UO5S(100) slab (P21/m, No. 11) by ML-r2SCAN+D4 -> ionization potential 6.95 eV
a-Si-Ga-B-O-N (cation ratio Si:Ga:B = 78:13:9, N/(N+O) = 0.55) by ML-r2SCAN with HSE06's shift (remark: a learned potential made the glass; this method failed a lab check) -> predicted optical band gap (Tauc) 4.62 eV
NbIBr3 (Immm, No. 71) by ML-r2SCAN+rVV10 -> Tr(κ_L)/3 of the isotopically pure material at 300 K (BTE, r2SCAN functional) 1.35 W/m·K
CoAl(110)/rutile-structured GeO2(110) stack by ML-r2SCAN+rVV10 (remark: this method failed a lab check) -> ideal work of separation 1.58 J/m^2
Ca2Mg15In5Pd15 (R-3m) by ML-r2SCAN meta-GGA -> intrinsic resistivity at 300 K 15.1 μΩ cm
Hf4Na2O9 (P-1, No. 2), neutral Va_O, O-rich by ML-r2SCAN meta-GGA -> energy of formation 6.52 eV
CaB4S7 (Pmn21, No. 31), S_B by ML-HSE06 hybrid DFT (remark: further charges may be stable) -> acceptor ionization energy (0/-1) 1.62 eV
a-Ta–N (16 at.% Ta and 84 at.% N) by ML-r2SCAN meta-GGA (remark: a learned potential made the glass) -> per-atom formation energy -0.69 eV/atom
Lu3Pd2O6 (C2/c), (11-1) surface by ML-r2SCAN meta-GGA -> ionization potential 4.78 eV
Pm-3m TbZn(110) on P63/mmc Ta3AlC2(0001) by ML-r2SCAN+rVV10 (remark: this method failed a lab check) -> ideal work of separation 3.48 J/m^2
HgMgSe (31.25% Hg)–In0.8125Al0.0625Ga0.125As heterointerface grown on GaSb(001) by ML-HSE06+SOC (remark: this method failed a lab check) -> conduction band offset ΔE_c (positive if lower in Hg0.3125Mg0.6875Se) -0.47 eV
ZnMgSe (43.75% Zn)–AlAsP (12.5% P) heterointerface grown on AlAs0.6875Sb0.3125(110) by ML-HSE06+SOC (remark: this method failed a lab check) -> conduction band offset ΔE_c (positive if lower in Zn0.4375Mg0.5625Se) 0.05 eV
amorphous Sb11Si5S81Te3 by ML-r2SCAN+D3 (remark: a learned potential made the glass) -> predicted band gap excluding tail states 1.76 eV
Na2CsSi17 (Fd-3m, No. 227) by ML-r2SCAN meta-GGA -> Drude plasma energy ħΩ_p 2.37 eV
Ca3Zn3Cu2GeRh5 (Cmmm) by ML-r2SCAN meta-GGA -> B_0 110 GPa
SrSnO3–Ba0.5Pb0.5Sn0.25Ti0.75O3 heterointerface grown on K0.5Ag0.5NbO3(001) by an ML model of a dielectric-dependent hybrid+SOC (remark: this method failed a lab check) -> valence band offset ΔE_v (positive if lower in Ba0.5Pb0.5Sn0.25Ti0.75O3) -1.36 eV
Cr2S3(001) slab (P21/m, No. 11), from the bulk band edges by ML-r2SCAN meta-GGA -> ionization potential 5.98 eV
Cu3Al(001) on top of YN(100) by ML-r2SCAN+rVV10 (remark: this method failed a lab check) -> ideal work of separation 1.59 J/m^2
KS2(112) slab (I4/mcm, No. 140) by ML-r2SCAN+rVV10 -> ionization potential 3.84 eV
SnTi4C2S (P63/mmc, No. 194) by ML-r2SCAN meta-GGA -> Drude plasma energy ħΩ_p 3.48 eV
Mg2Cd3TeS4 (P1) by ML-HSE06 hybrid DFT -> predicted E_g 2.27 eV
PuRb2GeF10 (P4/mmm, No. 123), Ge_Rb, in the growth that favours it most by ML-r2SCAN with HSE06 band edges (remark: further charges may be stable) -> formation energy with the Fermi level at midgap 2.14 eV
NiK2F5(112) slab (P4/mmm, No. 123), from the bulk band edges by ML-r2SCAN+U -> ionization potential 7.25 eV
amorphous Ge10Sb7Se83 by ML-r2SCAN+D3 (remark: a learned potential made the glass) -> ΔE_form -0.03 eV/atom